Learned estimates of DFT results for materials that may not exist (not simulated directly).

Calculations on the AlAs₀.₂₅Sb₀.₇₅/Al₀.₉₃₇₅Ga₀.₀₆₂₅As₀.₆₂₅Sb₀.₃₇₅ heterojunction, coherently strained to (001)-oriented In₀.₁₈₇₅Ga₀.₈₁₂₅Sb with ML-HSE06 + SOC yield a predicted second layer's gap of 0.91 eV.